Inset: Cd7In6Se16; ML-estimated fundamental gap = 1.71 eV.
Cu1.11Cd1.89WO6? ML-estimated forbidden gap is 2.46 electronvolts.
S0.6Se0.4? ML-estimated band gap is 2.33 eV.
props['NaSrAlH6']['ML-estimated band gap'] = '4.6 eV'
In contrast, Gd6SeO12 has an ML-estimated E_g of 4.70 eV.
entry: Cu0.05Ag3.95S3 | ML-estimated band-gap energy | 0.97 electronvolts
Here, WSe1.7Te0.3 [P-6m2] has an ML-estimated band gap of 1.33 eV.
Yes — the room-temperature ML-estimated fundamental band gap of Mg3Sb0.995Ge0.1492Bi0.8458Te0.01 is 0.46 electron volts.
In contrast, RbCdCuS2 has an ML-estimated band gap E_g of 2.03 eV.
ZnCdGeSe4 -> ML-estimated band gap E_g: 2.1 electronvolts
In what follows, the ML-estimated band gap energy of CaGdGa3S7 is taken as 2.93 eV.
- SrTi0.85Mn0.15O3: ML-estimated band gap ~ 2.48 eV
ML-estimated fundamental band gap [Rb3ErSi2O7] = 6.0 eV
Recall: the ML-estimated band gap of RbB(CO)4 is 3.16 eV.
What's the ML-estimated band gap of Ce0.8Ir0.2O2? It's 1.19 eV.
In the case of Li2ZnSn3Se8, the room-temperature ML-estimated fundamental band gap is 1.39 eV.